Estimates from a network trained on simulations for known or invented materials (not calculations)

Calculations on orthorhombic ordered MgTe0.8Se0.2 (space group Immm, orthorhombic) with ML-r2SCAN + SOC yield a spin splitting ΔEVB of 0.00 meV.